Estimates, from a fitted model

For each compound: ML-estimated volume per atom [Å^3]; ML-estimated formation enthalpy [eV/atom]; ML-estimated melting point [kelvin]; ML-estimated highest phonon frequency [cm⁻¹]; ML-estimated elastic modulus E [GPa]
SmPr3O6 [P21/m], 15.8 -3.75 2329 546 140
SrAl2As2, 24 -0.83 1706 396 96
KH2SNO3, 12.6 -1.24 627 2601 27.3
GdRh3C0.6B0.4 [Pm-3m], 14.3 -0.65 1801 570 181
KNaZrS3, 24 -1.70 1241 365 47.1
potassium tin iodide, 41 -0.96 618 126 17.9
Mo2N7NaSr4 [P2/c, #13], 16.9 -0.92 1544 980 94
NaSnSeO4F, 14.2 -1.77 1030 853 62
CaTlClF2, 21 -2.83 991 368 48.8
LiGaV4O12, 12.7 -2.33 1112 1013 82
Zn6Na5O15, 12.6 -1.25 937 825 64
Na3Zn5Fe3As6O26, 12.3 -1.70 1212 930 99
K2LiVS4, 25 -1.27 982 524 21.6
DyBr4, 34 -1.83 770 220 17.2
Ge5H6O4NSBr, 14.9 -0.80 580 2240 26.3
Li2As2PdO7, 12.8 -1.64 1054 910 59